Formula  Symmetry  System  Functional  Result
Fe3ScO6  P-1  at 300 K  ML-DFT-r2SCAN  isotope-pure lattice thermal conductivity (LTC) 8.9 W m⁻¹ K⁻¹
Ca4RuZn  C2/c  -  ML-DFT-r2SCAN  shear modulus 12.4 GPa